Machine-learning estimates, not calculations

[ML-estimated r2SCAN+rVV10] Cmcm KCuO2(110) on F-43m GaN(111)A: work of separation = 1.42 J/m²
[ML-estimated r2SCAN+rVV10] Pt₂Si(112) [I4/mmm]/PbTiO₃(110) [Pm3̄m] (remark: this method failed a lab check: work of separation): work of separation = 1.54 J/m²
[ML-estimated r2SCAN+rVV10] Fm-3m PtSn2(110) on I-42d CuAlSe2(110) (remark: this method failed a lab check: work of separation): work of separation = 0.61 J/m²
[ML-estimated r2SCAN+rVV10] HgI₂(001) [P4₂/nmc]/Tl₂PtCl₆(100) [Fm3̄m]: work of separation = 0.15 J/m²
[ML-estimated r2SCAN+rVV10] Fm-3m Al(100) on Pnma Pd3B(001): work of separation = 3.34 J/m²
[ML-estimated r2SCAN+rVV10] TaN(100) [Fm3̄m]/Bi(0001) [R3̄m]: work of separation = 0.91 J/m²
[ML-estimated r2SCAN+rVV10] MgAu(111) [Pm3̄m]/Sr₃P₂O₈(0001) [R3̄m] (remark: this method failed a lab check: work of separation): work of separation = 0.68 J/m²
[ML-estimated r2SCAN+rVV10] I4/mcm W5Si3(100) on Fm-3m HfC(100): work of separation = 2 J/m²
[ML-estimated r2SCAN+rVV10] Fm-3m Pd(100) on P6422 TaSi2(0001): work of separation = 4.66 J/m²
[ML-estimated r2SCAN+rVV10] Ibam Ti6Ge5(011) on Cmcm YSi(010): work of separation = 2 J/m²
[ML-estimated r2SCAN+rVV10] RuS₂(100) [Pa3̄]/BaTe₃(001) [P4̄2₁m]: work of separation = 1 J/m²
[ML-estimated r2SCAN+rVV10] Cu₃Al(100) [Pmmn]/Co(111) [Fm3̄m]: work of separation = 4.12 J/m²
[ML-estimated r2SCAN+rVV10] CoSi₂(111) [Fm3̄m]/Bi₄O₇(010) [P1̄] (remark: this method failed a lab check: work of separation): work of separation = 1.86 J/m²
[ML-estimated r2SCAN+rVV10] Fm-3m Pd(100) on F-43m GaAs(111)A (remark: this method failed a lab check: work of separation): work of separation = 2.52 J/m²
[ML-estimated r2SCAN+rVV10] Fe₂B(001) [I4/mcm]/Au(111) [Fm3̄m]: work of separation = 3.19 J/m²
[ML-estimated r2SCAN+rVV10] SrO(100) [Fm3̄m]/ZnV₂O₆(101̄) [C2/m]: work of separation = 0.64 J/m²
[ML-estimated r2SCAN+rVV10] BN(110) [F4̄3m]/TbN(100) [Fm3̄m]: work of separation = 1.15 J/m²
[ML-estimated r2SCAN+rVV10] Ni₃P(110) [I4̄]/Os(101̄1) [P6₃/mmc]: work of separation = 4.13 J/m²
[ML-estimated r2SCAN+rVV10] Hf₃Si₂(100) [P4/mbm]/ThNi₂(101̄1) [P6/mmm]: work of separation = 3.59 J/m²
[ML-estimated r2SCAN+rVV10] ZrGe(001) [Pnma]/Ca₄Bi₂O(001) [I4/mmm] (remark: this method failed a lab check: work of separation): work of separation = 0.96 J/m²
[ML-estimated r2SCAN+rVV10] V₂C(010) [Pbcn]/BaAl₂O₄(0001) [P6₃22] (remark: this method failed a lab check: work of separation): work of separation = 2.48 J/m²
[ML-estimated r2SCAN+rVV10] Fm-3m Ni(110) on P-421m AgYTe2(100) (remark: this method failed a lab check: work of separation): work of separation = 2.04 J/m²
[ML-estimated r2SCAN+rVV10] MoO₂(101) [P4₂/mnm]/FePd(101) [P4/mmm]: work of separation = 2.01 J/m²
[ML-estimated r2SCAN+rVV10] PdCu₃(110) [Pm3̄m]/Zr₅Te₆(112̄0) [P3̄m1]: work of separation = 2.54 J/m²
[ML-estimated r2SCAN+rVV10] Ta₂N(0001) [P3̄1m]/PtIn₂(111) [Fm3̄m]: work of separation = 2.99 J/m²
[ML-estimated r2SCAN+rVV10] Au(111) [Fm3̄m]/LuPd(110) [Pm3̄m]: work of separation = 2.89 J/m²
[ML-estimated r2SCAN+rVV10] BaSiF₆(112̄0) [R3̄m]/BaGeF₆(112̄0) [R3̄m]: work of separation = 0.79 J/m²
[ML-estimated r2SCAN+rVV10] NbO(110) [Pm3̄m]/Mg₂Sn(111) [Fm3̄m] (remark: this method failed a lab check: work of separation): work of separation = 1.36 J/m²
[ML-estimated r2SCAN+rVV10] Bi₂O₂Se(112) [I4/mmm]/Ag₂ZnSiO₄(010) [Pc]: work of separation = 1.22 J/m²
[ML-estimated r2SCAN+rVV10] Co(111) [Fm3̄m]/LaLuO₃(001) [Pnma] (remark: this method failed a lab check: work of separation): work of separation = 1.55 J/m²
[ML-estimated r2SCAN+rVV10] Ru(101̄0) [P6₃/mmc]/ZrTe(101̄0) [P6̄m2]: work of separation = 2.28 J/m²
[ML-estimated r2SCAN+rVV10] Ir(111) on Nb2O5(111) (B-type pentoxide structure) (remark: this method failed a lab check: a work of adhesion's change between two substrates): work of separation = 1.36 J/m²